crystal & theory & remark & low-frequency dielectric constant \\
\hline
amorphous Al75Hf16Mg9 oxide & ML-r2SCAN & a learned potential made the glass & 10.4 \\
a-ZnGe$_5$Te$_4$ & ML-r2SCAN & a learned potential made the glass & 25.2 \\
amorphous germanium-antimony-tellurium-selenium (24 at.% Ge, 39 at.% Sb, 18 at.% Te and 19 at.% Se) & ML-r2SCAN & a learned potential made the glass & 34.5 \\
amorphous As18Si8Se44S30 & ML-r2SCAN & a learned potential made the glass & 7.5 \\
a-In$_{17.5}$Al$_{9.9}$Sn$_{6.8}$Zn$_{5.6}$O$_{60.2}$ & ML-r2SCAN & a learned potential made the glass & 13.8 \\
amorphous indium-silver-selenium (51 at.% In, 3 at.% Ag and 46 at.% Se) & ML-r2SCAN & a learned potential made the glass & 23.0 \\
amorphous Si65Cu29Mo6 oxynitride with 22% N & ML-r2SCAN & a learned potential made the glass & 7.05 \\
a-SiBN:H (6 at.% Si, 33 at.% B, 34 at.% N and 27 at.% H, density 2.801 g/cm³) & ML-r2SCAN & a learned potential made the glass & 8.1 \\
amorphous titanium-carbon-nitrogen-hydrogen (44 at.% Ti, 8 at.% C, 33 at.% N and 15 at.% H, density 2.401 g/cm³) & ML-r2SCAN & a learned potential made the glass & 17.7 \\
amorphous In65W19Mg16 oxide & ML-r2SCAN & a learned potential made the glass & 16.2 \\
a-SiB$_{0.085}$N$_{0.324}$ (density 2.387 g/cm³) & ML-r2SCAN & a learned potential made the glass & 15.4 \\
a-BN:H (67 at.% B, 16 at.% N and 17 at.% H, density 1.892 g/cm³) & ML-r2SCAN & a learned potential made the glass & 8.5 \\